Estimates for ideal, clean interfaces

1. tetragonal ZrH2 (112)/fcc Ac (110): ML-estimated r2SCAN+rVV10 interfacial work of separation 1.49 J/m^2